Values estimated by a neural network for real and hypothetical materials (not first-principles results)

Calculations on amorphous W0.82Al0.11Nb0.07O2.8 with ML-r²SCAN with HSE06's shift (remark: a learned potential made the glass; this method failed a lab check) yield an estimated optical band gap E_g from the Tauc plot of 4.05 eV.
Calculations on amorphous Sn0.79Ca0.21O1.79 with ML-r²SCAN with HSE06's shift (remark: a learned potential made the glass; this method failed a lab check) yield an estimated optical band gap E_g from the Tauc plot of 2.62 eV.
With ML-r²SCAN with HSE06's shift, we obtain for amorphous Ga0.75Ta0.16As0.09 (remark: a learned potential made the glass; this method failed a lab check) an estimated optical band gap E_g from the Tauc plot of 1.83 eV.
With ML-r²SCAN with HSE06's shift, we obtain for amorphous silicon strontium oxynitride (Sr/(Si+Sr) = 0.09, N/(N+O) = 0.16) (remark: a learned potential made the glass; this method failed a lab check) an estimated optical band gap E_g from the Tauc plot of 5.87 eV.
With ML-r²SCAN with HSE06's shift, we obtain for amorphous In0.61Mg0.16W0.12Si0.11O1.66 (remark: a learned potential made the glass; this method failed a lab check) an estimated optical band gap E_g from the Tauc plot of 3.42 eV.
Calculations on amorphous Ge33Sb16Te18Se33 with ML-r²SCAN with HSE06's shift (remark: a learned potential made the glass; this method failed a lab check) yield an estimated optical band gap E_g from the Tauc plot of 0.68 eV.
Calculations on amorphous Bi46Si45Ta5Nb4 oxide with ML-r²SCAN with HSE06's shift (remark: a learned potential made the glass; this method failed a lab check) yield an estimated optical band gap E_g from the Tauc plot of 4.10 eV.
With ML-r²SCAN with HSE06's shift, we obtain for amorphous Si55Ba45 oxynitride with 24% N (remark: a learned potential made the glass; this method failed a lab check) an estimated optical band gap E_g from the Tauc plot of 4.49 eV.
With ML-r²SCAN with HSE06's shift, we obtain for amorphous Sn62Hf17Al14In7 oxide (remark: a learned potential made the glass; this method failed a lab check) an estimated optical band gap E_g from the Tauc plot of 2.95 eV.
Calculations on amorphous Ta0.67Ti0.2Ge0.13O2.33 with ML-r²SCAN with HSE06's shift (remark: a learned potential made the glass; this method failed a lab check) yield an estimated optical band gap E_g from the Tauc plot of 4.47 eV.
With ML-r²SCAN with HSE06's shift, we obtain for amorphous Ta0.45Zr0.32As0.13Sb0.1 (remark: a learned potential made the glass; this method failed a lab check) an estimated optical band gap E_g from the Tauc plot of 2.77 eV.
Calculations on amorphous hafnium aluminum silicon oxynitride (Al/(Hf+Al+Si) = 0.36, Si/(Hf+Al+Si) = 0.16, N/(N+O) = 0.43) with ML-r²SCAN with HSE06's shift (remark: a learned potential made the glass; this method failed a lab check) yield an estimated optical band gap E_g from the Tauc plot of 3.88 eV.